These notes report only estimates from a machine-learned model of what the named methods would give, not calculations or measurements. Some random noise has been added.

The ML-predicted HSE data give the binding energy (positive if they attract) (between neutral defects) for the complex formed by interstitial tantalum and interstitial vanadium in zincblende Si$_{0.5}$Ge$_{0.5}$ (an ordered alloy) as 0.86 eV.
When the N_i defect attached to a vacant site bordered by three Mg in substitutional positions in diamond cubic Si (Fd$\bar{3}$m) is treated with ML-predicted HSE, the attachment energy (one extra neutral interstitial joining a neutral cluster, positive if bound) is about 3.8 eV.
Based on ML-predicted HSE, the binding energy (positive if they attract) (between neutral defects) for Fe on Ge's site next to W on Ge's site in diamond-cubic Ge (Fd-3m) is estimated at 1.7 eV.
Next is a pair made of a niobium dopant on a germanium site and a magnesium dopant on a silicon site (Nb_Ge–Mg_Si) in zinc-blende SiGe (modeled as an ordered alloy), where ML-predicted HSE puts the pair binding energy (energy cost of separating the pair) for neutral defects at about 2.0 eV.
With exchange and correlation described by ML-predicted HSE, the incremental interstitial binding energy for a dopant-vacancy complex of composition Be3V in diamond cubic Si (Fd-3m) after capturing one hafnium atom in an interstitial position (remark: all defects neutral) is 2.83 eV.
The predicted binding energy (positive if they attract) (between neutral defects) for Nb in an interstitial position paired with Ta in an interstitial position in zinc-blende Si0.5Ge0.5 (ordered arrangement of the alloy atoms), using ML-predicted HSE, is 0.8 eV.
Checked the ML-predicted HSE pair binding energy for neutral pair from neutral constituents (positive if bound) for the complex formed by an interstitial Ti atom and an interstitial Fe atom in α-Ge and got 1.8 eV.
ML-predicted HSE predicts the full dissociation energy (cost of separating the cluster into a vacancy and individual dopants, all neutral) for a vacancy with two Si and two Sn on neighbouring lattice sites in α-germanium to be 1.2 eV.
For the binding energy for neutral defects (energy released on pairing) for a substitutional Sb impurity neighboring a substitutional Ru impurity in silicon-I, the ML-predicted HSE value is about 1.16 eV.
This section concerns the Fe$_{Si}$–O$_{i}$ pair in diamond cubic Si (Fd-3m, No. 227), whose complex binding energy (neutral pair from neutral constituents, positive = bound) in ML-predicted HSE is 0.60 eV.
At the ML-predicted HSE level, the E_b for neutral defects (positive if bound) for Nb on Si's site next to interstitial S in diamond cubic Si (Fd-3m) is about 2.9 eV.
ML-predicted HSE | an extra zinc atom between lattice sites trapped by the dopant-decorated vacancy Al2V in diamond cubic Si (remark: all defects neutral) | interstitial-to-cluster binding energy | about 3.6 eV
